Estimated by a model fitted to DFT

Q: What does estimated r2SCAN+rVV10 give for Pm-3m LaZn(110) on Cmcm Hf3AlN(010)?
A: The work of separation W_sep is 2.8 J m-2.

Task: estimate the estimated r2SCAN+rVV10 result for R-3m LiPb(10-11) on Fd-3m Gd2Ti2O7(100) (remark: this method failed a lab check: work of separation).
Answer: work of separation W_sep 1.5 J m-2

Q: What does estimated r2SCAN+rVV10 give for I4/mmm La2O2Te(101) on Pmmm KAuO2(011)?
A: The work of separation W_sep is 0.9 J m-2.

Task: estimate the estimated r2SCAN+rVV10 result for Ni3Si(100)/Cu3NbSe4(100) (remark: this method failed a lab check: work of separation).
Answer: work of separation W_sep 2 J m-2

Task: estimate the estimated r2SCAN+rVV10 result for Cu3Au(110)/SrBi2Ta2O9(100) (remark: this method failed a lab check: work of separation).
Answer: work of separation W_sep 1.3 J m-2

Q: What does estimated r2SCAN+rVV10 give for Ba2CaWO6(001)/ZnGa2O4(100)?
A: The work of separation W_sep is 2.1 J m-2.

Q: What does estimated r2SCAN+rVV10 give for Fd-3m HfMo2(111) on Pm-3m TiIr3(100)?
A: The work of separation W_sep is 6.2 J m-2.

Q: What does estimated r2SCAN+rVV10 give for DyH2(111)/TbHg(111)?
A: The work of separation W_sep is 1.6 J m-2.

Task: estimate the estimated r2SCAN+rVV10 result for HfB2(11-20)/CdP2(100) (remark: this method failed a lab check: work of separation).
Answer: work of separation W_sep 1.9 J m-2

Q: What does estimated r2SCAN+rVV10 give for Fm-3m Ca(100) on Pm-3m BaNbO3(110)?
A: The work of separation W_sep is 1.5 J m-2.

Q: What does estimated r2SCAN+rVV10 give for YPd3(111)/Nb5Si3(101)?
A: The work of separation W_sep is 3.4 J m-2.

Q: What does estimated r2SCAN+rVV10 give for Fm-3m CsF(100) on R3c LiNbO3(11-20)?
A: The work of separation W_sep is 0.6 J m-2.

Q: What does estimated r2SCAN+rVV10 give for ZrTe(11-20)/Tb2O2Te(101) (remark: this method failed a lab check: work of separation)?
A: The work of separation W_sep is 1.4 J m-2.

Q: What does estimated r2SCAN+rVV10 give for Ag3Sn(100)/InP(110) (remark: this method failed a lab check: work of separation)?
A: The work of separation W_sep is 1 J m-2.

Task: estimate the estimated r2SCAN+rVV10 result for ZrTe(10-10)/YPd3(100).
Answer: work of separation W_sep 1.8 J m-2

Task: estimate the estimated r2SCAN+rVV10 result for MgSe2(100)/PrOI(001).
Answer: work of separation W_sep 0.2 J m-2

Q: What does estimated r2SCAN+rVV10 give for Ru(0001) on MoSi2(101) (molybdenum disilicide structure) (remark: this method has passed no lab check, and failed one on pairs that react)?
A: The work of separation W_sep is 4.6 J m-2.

Q: What does estimated r2SCAN+rVV10 give for Mo3Ga(100)/PtCoO2(11-20)?
A: The work of separation W_sep is 3.3 J m-2.

Task: estimate the estimated r2SCAN+rVV10 result for Fm-3m HoAs(100) on Fdd2 Ba3P4(110) (remark: this method failed a lab check: work of separation).
Answer: work of separation W_sep 0.6 J m-2

Task: estimate the estimated r2SCAN+rVV10 result for the interface between Pt(111) and Y2Si2O7(110) (remark: this method failed a lab check: a work of adhesion's change between two substrates).
Answer: work of separation W_sep 1.1 J m-2

Q: What does estimated r2SCAN+rVV10 give for PdS(110)/Ba2PbO4(110)?
A: The work of separation W_sep is 0.8 J m-2.

Task: estimate the estimated r2SCAN+rVV10 result for P3121 IrGe4(10-11) on P63/mmc La(0001).
Answer: work of separation W_sep 2.8 J m-2

Task: estimate the estimated r2SCAN+rVV10 result for MoGe2(100)/MgSiAs2(110) (remark: this method failed a lab check: work of separation).
Answer: work of separation W_sep 1.5 J m-2

Q: What does estimated r2SCAN+rVV10 give for Nb2B3(010)/AuSn4(110)?
A: The work of separation W_sep is 2.9 J m-2.

Q: What does estimated r2SCAN+rVV10 give for Nb5B6(010)/Pt2Ge3(001)?
A: The work of separation W_sep is 3.6 J m-2.

Q: What does estimated r2SCAN+rVV10 give for Fd-3m Bi2Ru2O7(111) on R-3m RbTbS2(0001) (remark: this method failed a lab check: work of separation)?
A: The work of separation W_sep is 0.3 J m-2.

Task: estimate the estimated r2SCAN+rVV10 result for Ti(10-10)/Ag2ZnSiS4(010) (remark: this method failed a lab check: work of separation).
Answer: work of separation W_sep 2.5 J m-2

Q: What does estimated r2SCAN+rVV10 give for the interface between La(001) and LaPO4(001) (remark: this method failed a lab check: a work of adhesion's change between two substrates)?
A: The work of separation W_sep is 1 J m-2.

Task: estimate the estimated r2SCAN+rVV10 result for Re(10-10)/Pt(111).
Answer: work of separation W_sep 5.3 J m-2

Q: What does estimated r2SCAN+rVV10 give for SrSe(100)/AlSb(110)?
A: The work of separation W_sep is 0.3 J m-2.

Task: estimate the estimated r2SCAN+rVV10 result for Pm(0001)/ThNi2(10-10).
Answer: work of separation W_sep 3.4 J m-2

Q: What does estimated r2SCAN+rVV10 give for Al(111)/CrB(010)?
A: The work of separation W_sep is 4.3 J m-2.